Learned estimates of DFT results for materials that may not exist.

ML-r2SCAN+rVV10 gives glassy Ga$_{0.6}$In$_{0.4}$O$_x$ (remark: a learned potential made the glass) an elastic modulus (E) of 114 GPa.
ML-r2SCAN+rVV10 predicts that glassy Ge$_{0.19}$Si$_{0.42}$Se$_{0.39}$ (remark: a learned potential made the glass) has an elastic modulus (E) of 46.9 GPa.
ML-r2SCAN+rVV10 gives glassy Sc$_{0.35}$In$_{0.13}$Si$_{0.09}$Se$_{0.43}$ (remark: a learned potential made the glass) an elastic modulus (E) of 53 GPa.
ML-r2SCAN+rVV10 predicts that glassy C-H-Si-N (26 at.% H, 10 at.% Si and 5 at.% N, balance C, mass density 2.161 g cm⁻³) (remark: a learned potential made the glass) has an elastic modulus (E) of 160 GPa.
ML-r2SCAN predicts that amorphous Zr79W21 (remark: a learned potential made the glass; the modulus is about 15% above a fully relaxed glass's) has an elastic modulus (E) of 74 GPa.
ML-r2SCAN+rVV10 predicts that glassy Y$_{0.83}$B$_{0.17}$O$_{1.5}$ (remark: a learned potential made the glass) has an elastic modulus (E) of 108 GPa.
ML-r2SCAN+rVV10 predicts that glassy As$_{0.52}$Sb$_{0.12}$Te$_{0.36}$ (remark: a learned potential made the glass) has an elastic modulus (E) of 23.0 GPa.
ML-r2SCAN+rVV10 gives amorphous Ta39Hf38Ba23 oxide (remark: a learned potential made the glass) an elastic modulus (E) of 86 GPa.
ML-r2SCAN predicts that melt-quenched amorphous Fe$_{0.63}$Ti$_{0.12}$B$_{0.25}$ (remark: a learned potential made the glass; the modulus is about 15% above a fully relaxed glass's) has an elastic modulus (E) of 178 GPa.
ML-r2SCAN+rVV10 predicts that glassy Y$_{0.95}$Al$_{0.05}$O$_{1.5}$ (remark: a learned potential made the glass) has an elastic modulus (E) of 112 GPa.
ML-r2SCAN+rVV10 predicts that amorphous Ga32Si12Te50Se6 (remark: a learned potential made the glass) has an elastic modulus (E) of 29.7 GPa.
ML-r2SCAN+rVV10 gives amorphous Al35S65 (remark: a learned potential made the glass) an elastic modulus (E) of 39.8 GPa.
ML-r2SCAN+rVV10 predicts that glassy Si$_{0.14}$Sb$_{0.3}$Te$_{0.37}$Se$_{0.19}$ (remark: a learned potential made the glass) has an elastic modulus (E) of 18.1 GPa.
ML-r2SCAN+rVV10 predicts that glassy zirconium titanium oxynitride (Ti/(Zr+Ti) = 0.23, N/(N+O) = 0.24) (remark: a learned potential made the glass) has an elastic modulus (E) of 148 GPa.
ML-r2SCAN+rVV10 predicts that glassy In$_{0.52}$Sn$_{0.26}$Zn$_{0.22}$O$_{1.52}$ (remark: a learned potential made the glass) has an elastic modulus (E) of 111 GPa.
ML-r2SCAN+rVV10 predicts that glassy Al$_{0.89}$Zn$_{0.11}$O$_{1.45}$ (remark: a learned potential made the glass) has an elastic modulus (E) of 152 GPa.
ML-r2SCAN+rVV10 predicts that glassy Ta$_{0.91}$Al$_{0.09}$O$_{2.41}$ (remark: a learned potential made the glass) has an elastic modulus (E) of 91 GPa.
ML-r2SCAN+rVV10 gives glassy Zr$_{0.71}$La$_{0.26}$Ta$_{0.03}$O$_{1.885}$ (remark: a learned potential made the glass) an elastic modulus (E) of 118 GPa.
ML-r2SCAN+rVV10 predicts that glassy Sn$_{0.14}$Zr$_{0.08}$As$_{0.07}$Te$_{0.71}$ (remark: a learned potential made the glass) has an elastic modulus (E) of 23.2 GPa.
ML-r2SCAN+rVV10 gives amorphous Hf72Zr14Al14 oxide (remark: a learned potential made the glass) an elastic modulus (E) of 151 GPa.
ML-r2SCAN+rVV10 predicts that glassy Zr$_{0.37}$Ag$_{0.05}$As$_{0.17}$S$_{0.41}$ (remark: a learned potential made the glass) has an elastic modulus (E) of 73 GPa.
ML-r2SCAN+rVV10 predicts that amorphous Ti48Zr29Ba12Nb11 oxide (remark: a learned potential made the glass) has an elastic modulus (E) of 103 GPa.
ML-r2SCAN+rVV10 gives glassy B-C-N-H (29 at.% C, 26 at.% N and 11 at.% H, balance B, mass density 2.848 g cm⁻³) (remark: a learned potential made the glass) an elastic modulus (E) of 454 GPa.
ML-r2SCAN+rVV10 predicts that glassy Si$_{0.14}$Te$_{0.17}$S$_{0.69}$ (remark: a learned potential made the glass) has an elastic modulus (E) of 12.7 GPa.
ML-r2SCAN+rVV10 predicts that amorphous Cu65Al24P6Si5 oxide (remark: a learned potential made the glass) has an elastic modulus (E) of 84 GPa.
ML-r2SCAN gives glassy Zr$_{0.63}$P$_{0.1}$N$_{0.27}$ (remark: a learned potential made the glass; the modulus is about 15% above a fully relaxed glass's) an elastic modulus (E) of 154 GPa.
ML-r2SCAN+rVV10 gives glassy Al$_{0.66}$Li$_{0.2}$Si$_{0.14}$O$_{1.37}$ (remark: a learned potential made the glass) an elastic modulus (E) of 119 GPa.
ML-r2SCAN+rVV10 gives amorphous Ta47Rh25N18H10 at 2.253 g/cm³ (remark: a learned potential made the glass) an elastic modulus (E) of 184 GPa.
ML-r2SCAN predicts that glassy Al$_{0.51}$B$_{0.12}$P$_{0.37}$ (remark: a learned potential made the glass; the modulus is about 15% above a fully relaxed glass's) has an elastic modulus (E) of 86 GPa.
ML-r2SCAN+rVV10 predicts that glassy Sn$_{0.75}$Zr$_{0.25}$O$_2$ (remark: a learned potential made the glass) has an elastic modulus (E) of 130 GPa.
ML-r2SCAN gives melt-quenched amorphous Mn$_{0.82}$P$_{0.18}$ (remark: a learned potential made the glass; the modulus is about 15% above a fully relaxed glass's) an elastic modulus (E) of 109 GPa.
ML-r2SCAN+rVV10 gives glassy Si$_{0.44}$Ca$_{0.3}$B$_{0.26}$O$_{1.57}$ (remark: a learned potential made the glass) an elastic modulus (E) of 60 GPa.